Estimates for ideal, clean interfaces

We ran ML-predicted r2SCAN+rVV10 on the cubic RhSi (111)/cubic Mo$_3$Si (111) interface and found that its work of separation is 5.1 J m-2.
When the CsCl-type TiTc (111)/cubic AlSb (111)A interface is calculated with ML-predicted r2SCAN+rVV10 (remark: this method failed a lab check: work of separation), the work of separation is 3.9 J m-2.
When the tetragonal CuAl$_2$ (110)/orthorhombic TlAgTe (001) interface is calculated with ML-predicted r2SCAN+rVV10 (remark: this method failed a lab check: work of separation), the work of separation is 1.2 J m-2.
When the CuAu-I-type MnPt (101)/monoclinic Sc$_2$Si$_2$O$_7$ (110) interface is calculated with ML-predicted r2SCAN+rVV10 (remark: this method failed a lab check: work of separation), the work of separation is 0.9 J m-2.
When the hexagonal VB$_2$ (10$\bar{1}$1)/cubic AuZn (110) interface is calculated with ML-predicted r2SCAN+rVV10, the work of separation is 2.2 J m-2.
When the orthorhombic CoGe$_2$ (201)/monoclinic Pd$_5$B$_2$ (100) interface is calculated with ML-predicted r2SCAN+rVV10, the work of separation is 2.7 J m-2.
We ran ML-predicted r2SCAN+rVV10 on Fd-3m PrPt2(110) on P63/mmc Ta2GaC(0001) and found that its work of separation is 4.2 J m-2.
When the cubic LuPd (111)/Cu3Au-type NbIr$_3$ (111) interface is calculated with ML-predicted r2SCAN+rVV10, the work of separation is 3.7 J m-2.
We ran ML-predicted r2SCAN+rVV10 on the hexagonal Dy (10$\bar{1}$0)/orthorhombic ZnGeN$_2$ (010) interface (remark: this method failed a lab check: work of separation) and found that its work of separation is 3.1 J m-2.
We ran ML-predicted r2SCAN+rVV10 on the orthorhombic Pd$_3$B (110)/TiSi$_2$ (111) [Fddd] interface and found that its work of separation is 3.3 J m-2.
We ran ML-predicted r2SCAN+rVV10 on the cubic Laves phase HfMo$_2$ (111)/hexagonal BeO (0001)B interface (remark: this method failed a lab check: work of separation) and found that its work of separation is 2.9 J m-2.
We ran ML-predicted r2SCAN+rVV10 on the tetragonal TaAs (001)/orthorhombic GeAsSe (001) interface (remark: this method failed a lab check: work of separation) and found that its work of separation is 1.8 J m-2.
We ran ML-predicted r2SCAN+rVV10 on I4/mcm Co2B(101) on Cmcm NiB(110) and found that its work of separation is 4.3 J m-2.
When the hexagonal Hf (10$\bar{1}$0)/tetragonal HfH$_2$ (112) interface is calculated with ML-predicted r2SCAN+rVV10, the work of separation is 4 J m-2.
We ran ML-predicted r2SCAN+rVV10 on the cubic NiAl (110)/hexagonal Cd (10$\bar{1}$0) interface and found that its work of separation is 1.7 J m-2.
We ran ML-predicted r2SCAN+rVV10 on the orthorhombic Pt$_3$Ge$_2$ (001)/hexagonal LiO (10$\bar{1}$0) interface (remark: this method failed a lab check: work of separation) and found that its work of separation is 1.1 J m-2.
When the cubic Laves phase ScNi$_2$ (100)/cubic Laves phase YNi$_2$ (100) interface is calculated with ML-predicted r2SCAN+rVV10, the work of separation is 4.3 J m-2.
We ran ML-predicted r2SCAN+rVV10 on the tetragonal TiAl (001)/rhombohedral KNdS$_2$ (0001) interface (remark: this method failed a lab check: work of separation) and found that its work of separation is 0.5 J m-2.
When the cubic SrF$_2$ (110)/cubic ThO$_2$ (110) interface is calculated with ML-predicted r2SCAN+rVV10, the work of separation is 1.9 J m-2.
When the orthorhombic Nb$_2$C (201)/hexagonal Tb (0001) interface is calculated with ML-predicted r2SCAN+rVV10, the work of separation is 3.7 J m-2.
When P-421c Pd4S(100) on P-4m2 AlGaAs2(100) [zincblende (110)] is calculated with ML-predicted r2SCAN+rVV10 (remark: this method failed a lab check: work of separation), the work of separation is 2.3 J m-2.
We ran ML-predicted r2SCAN+rVV10 on the trigonal SrZn$_2$P$_2$ (10$\bar{1}$1)/chalcopyrite MgGeP$_2$ (110) interface and found that its work of separation is 0.6 J m-2.
When the TaN (11$\bar{2}$0) [P$\bar{6}$m2]/tetragonal AgGaSe$_2$ (103) interface is calculated with ML-predicted r2SCAN+rVV10 (remark: this method failed a lab check: work of separation), the work of separation is 1.9 J m-2.
When I4/mcm Fe2B(101) on Fm-3m PbS(100) is calculated with ML-predicted r2SCAN+rVV10 (remark: this method failed a lab check: work of separation), the work of separation is 1.4 J m-2.